ML estimates for possibly hypothetical materials.

ML-r2SCAN+rVV10 predicts that CdHf3Ni2Se5Zn [P-1, no. 2] has a B0 of 64 GPa.